Estimated by a model fitted to DFT

Crystal & Method & Remark & Result \\
\hline
tetragonal CdSnAs₂(100) deposited on zinc-blende ZnTe(100) & ML-r2SCAN+rVV10 & - & work of separation (WoS) 0.64 J/m² \\
orthorhombic Ni₂Ge(001) deposited on WC-type ZrTe(101̄0) & ML-r2SCAN+rVV10 & - & work of separation (WoS) 1.58 J/m² \\
Fd-3m MgIn2S4(100) on R-3m KLaO2(10-14) & ML-r2SCAN+rVV10 & - & work of separation (WoS) 0.7 J/m² \\
BaWO₄(101)–Ni(111) interface & ML-r2SCAN+rVV10 & this method failed a lab check: a work of adhesion's change between two substrates & interfacial cleavage energy 0.69 J/m² \\
B2 ErMg(110) deposited on orthorhombic Co₂Si(100) & ML-r2SCAN+rVV10 & - & work of separation (WoS) 3.88 J/m² \\
fluorite-type NiSi₂(111) deposited on cubic RbAu(110) & ML-r2SCAN+rVV10 & this method failed a lab check: work of separation & work of separation (WoS) 1.21 J/m² \\
P-3m1 PdTe2(0001) on P-3m1 Li2CeN2(0001) & ML-r2SCAN+rVV10 & this method failed a lab check: work of separation & work of separation (WoS) 0.7 J/m² \\
Pnna SnWO4(010) on R-3m RbTbS2(10-14) & ML-r2SCAN+rVV10 & - & work of separation (WoS) 0.33 J/m² \\
I41md NbP(001) on Pm-3m NbIr3(111) & ML-r2SCAN+rVV10 & - & work of separation (WoS) 5.14 J/m² \\
β-Mo₂N(001) deposited on tetragonal Mo₃B₂(100) & ML-r2SCAN+rVV10 & - & work of separation (WoS) 5.15 J/m² \\
Fm-3m Pt(100) on P-3m1 La2O2S(0001) & ML-r2SCAN+rVV10 & this method failed a lab check: work of separation & work of separation (WoS) 1.61 J/m² \\
cubic K₂Se(110) deposited on half-Heusler HoNiSb(110) & ML-r2SCAN+rVV10 & - & work of separation (WoS) 0.88 J/m² \\